# Approximate values from a learned model for real and hypothetical materials (not simulated directly)

ML-DFT-r2SCAN run on SrIrGe (strontium iridium germanide) (P2_13, no. 198) finished: hydrostatic bulk modulus = 84 GPa